formula; functional; contact potential [eV]
film of platinum monogermanide (011) (Pnma) on tungsten diphosphide (010) (Cmc2₁); ML-r2SCAN+rVV10; -0.20